# Output of a DFT surrogate for real and hypothetical materials

With ML-HSE06+SOC, we obtain for Mg4BeGaFeAgSe8 (P-1) an effective mass of a hole (m*h) of 5.7 m₀.
With ML-r2SCAN with HSE06's shift, we obtain for amorphous silver-strontium-tellurium (16 at.% Ag, 5 at.% Sr and 79 at.% Te) (remark: a learned potential made the glass; this method failed a lab check) a predicted band gap energy by the Tauc method of 0.41 eV.